# Neural-network predictions for materials that may not exist (not simulated directly)

Mn4Ge5Zn (P4/mmm) | ML-r²SCAN | mean sound speed: 2.92 km/s
intermetallic CaSn2 (P6_3/mmc) | ML-r²SCAN | atomisation energy per atom: 3.32 eV per atom
Sc2HfCa2 (P4/mbm) | ML-r²SCAN | wavelength of the dip in R(λ): 479 nm
yttrium gold oxide (YAuO) (P4/nmm) | ML-r²SCAN | mean imaginary dielectric constant ε₂ due to interband transitions at wavelengths of 800 to 2500 nm: 12.1
BaB2C2 (I4/mcm), calculated at 300 K | ML-r²SCAN | frequency below which phonons contribute 90% of κ_L: 584 cm^-1
SrB2C2 (I4/mcm) | ML-r²SCAN | elastic tensor component C66: 168.7 GPa
cerium protactinium telluride (CePaTe4) (Imm2) | ML-r2SCAN+rVV10 | magnetization M: 0.234 Bohr magnetons per atom
rubidium calcium tantalum oxide (Rb2CaTa2O7) (I4/mmm) | ML-r2SCAN shifted to the HSE06 gap | Abbe coefficient: 33.1
samarium tungsten silicide (Sm2W3Si5) (P-3) | ML-r²SCAN | mean atomic volume: 17.5 Å3/atom
BAl4Sb5 (011) (Imm2), from the bulk band edges | ML-r2SCAN+rVV10 | EA: 3.67 eV
barium bismuth oxide (Ba2Bi2O5) (P2_1/c) | ML-r²SCAN | elastic tensor component C44: 28.5 GPa
RbSmHP3O10 (P-1) | ML-r²SCAN | P-wave velocity V_P: 4.54 km/s